Every entry in this file is a machine-learned estimate of what the listed functional would return, not a calculated or measured result. Some random noise has been added.

Going by ML-estimated r2SCAN, the best-site segregation energy (interface minus semiconductor interior) for the Al_i defect placed at the Ga-on-Si(111) interface (remark: an idealized interface) should be -2.3 eV.
The ML-estimated r2SCAN prediction for the best-site segregation energy of substitutional Zn on the Si site at the plane of contact between WSi2 (MoSi2 type) and Si(001) (remark: an idealized interface) is -1.4 eV.
At the ML-estimated r2SCAN level, the interface segregation energy for the Ni3Si/Ge(111) heterointerface hosting an interstitial Ta atom (remark: an idealized interface) is -3.20 eV.
The ML-estimated r2SCAN result for the interface segregation energy (referenced to the dopant inside the semiconductor, negative if the best interface site attracts it) of a single Ta interstitial at the plane of contact between amorphous Ta0.7La0.3O2.2 and Si(001) (remark: an idealized interface; a learned potential made the glass) is -0.36 eV.
When a single Ti interstitial at the Ti2In5 (relaxed from COD 7222709)/Si(111) interface (remark: an idealized interface) is treated with ML-estimated r2SCAN, the segregation energy (final minus initial energy as the dopant leaves the semiconductor interior for the best interface site) is -0.93 eV.
As for an interstitial Fe atom where YC2 meets Si(110) (remark: an idealized interface), the segregation energy (negative when the best interface site is more stable than a site inside the semiconductor) with ML-estimated r2SCAN comes out at -2.0 eV.
